Estimated by a model fitted to DFT

According to ML-HSE06, the Ni-Pd pair (Ni_i–Pd_C) in diamond (carbon) has a binding energy (positive if they attract) (Pd_C(+1) + Ni_i(+1) → Pd_C–Ni_i(+2)) of 0.85 eV.